Mg2Cu2B (space group Cmmm) was studied in ML-DFT (r2SCAN), where its energy of the lowest-lying plasmon equals 13 eV. Within ML-DFT (r2SCAN), Ir2NbIn (space group Fm-3m) is found to have an energy of the lowest-lying plasmon of 15 eV. Within ML-DFT (r2SCAN), YBi2Zn5 (space group Immm) is found to have an energy of the lowest-lying plasmon of 13 eV. Zr3Si2O (space group P-4m2) was studied in ML-DFT (r2SCAN), where its energy of the lowest-lying plasmon equals 17 eV. K3Ta2Nb2O12 (space group Im-3m) was studied in ML-DFT (r2SCAN), where its energy of the lowest-lying plasmon equals 1 eV. Within ML-DFT (r2SCAN), HfMg3Rh3 (space group P2_1/c) is found to have an energy of the lowest-lying plasmon of 13 eV. Within ML-DFT (r2SCAN), Hf3Ti5Mn8NbRh (space group R3m) is found to have an energy of the lowest-lying plasmon of 15 eV. Sr3Pd7Cu2 (space group R3m) was studied in ML-DFT (r2SCAN), where its energy of the lowest-lying plasmon equals 8 eV.